Rough figures, taken from calculations and perturbed at random

formula, space group, case, theory, remark, result
cubic Y2O3, Ia-3, Ge on Y's site next to a vacancy of Y, approximate HSE06, Ge_Y–v_Y(-4) may not be converged, binding energy of the complex for Ge_Y[−] + V_Y[3−] → (Ge_Y-V_Y)[4−] (positive means attraction) -0.47 eV
hexagonal La2O3, P-3m1, Hf on La's site next to Sr on La's site, approximate HSE06, -, binding energy of the complex for Hf_La[+] + Sr_La[−] → (Hf_La-Sr_La)[0] (positive means attraction) 0.14 eV
beta-gallium(III) oxide, C2/m, complex of Ti substituting for Ga and Zr substituting for Ga, approximate HSE06, -, binding energy of the complex for Ti_Ga[0] + Zr_Ga[+] → (Ti_Ga-Zr_Ga)[+] (positive means attraction) 0.28 eV
α-quartz silicon dioxide, -, complex of C substituting for O and the H interstitial, approximate HSE06, -, binding energy of the complex for C_O[0] + H_i[+] → (C_O-H_i)[+] (positive means attraction) 0.83 eV